According to ML-r2SCAN+rVV10, C15H13ClN2S in P-1 has a formation energy from the elements of 0.0 eV atom⁻¹.